Values estimated by a neural network for possibly hypothetical materials (not calculations)

BrTl2 (space group P63/mmc); ML-r²SCAN; compression modulus: 18 GPa